amorphous Ti69Ba31 oxide by ML-r2SCAN+rVV10 (remark: a learned potential made the glass) → Young's modulus 78 GPa
SrPd5(0001)/trigonal La2O3(0001) junction by ML-r2SCAN+rVV10 (remark: this method failed a lab check) → work of separation 1.30 J/m²
Ba0.5Pb0.5Hf0.5Sn0.5O3/PbHfO3 on LaGa0.75Sc0.25O3(001) by an ML model of a dielectric-dependent hybrid with spin–orbit coupling (remark: this method failed a lab check) → electron barrier from the first layer into the second -0.53 eV
amorphous tantalum strontium silicon oxide (Sr/(Ta+Sr+Si) = 0.26, Si/(Ta+Sr+Si) = 0.24) by ML-r2SCAN+rVV10 (remark: a learned potential made the glass) → density 5.86 g/cm³